{"formula": "La3Y21Sn6As42Ru8", "sg": "Ibam", "xc": "ML-r2SCAN+rVV10", "estimated band-gap energy [eV]": 0.00}
{"formula": "ScTa2CN2", "sg": "No. 164", "xc": "ML-r2SCAN meta-GGA", "modulus of rigidity [GPa]": 196}